Cl6CuFr2Y (Fm-3m, cubic) / ML-r²SCAN + SOC / CB spin splitting 0.0 meV
CaMo6Po8 (R-3, rhombohedral) / ML-r2SCAN / ρλ product along the best axis 66.3 ×10⁻¹⁶ Ω m²
Ba3FFeO4 (I4/mcm, tetragonal) / ML-r²SCAN+U / ab-plane hole mass 7.5 m₀
GeCr2O5 (C2/c) / ML-r²SCAN+U / magnon bandwidth 32 meV